crystal, functional, remark, E_c(insulator) - E_c(semiconductor) [eV]
Si0.9Nb0.1O2.05–InGaP2 interface, ML-r2SCAN with hybrid band edges, a learned potential made the glass; this method failed a lab check, 2.76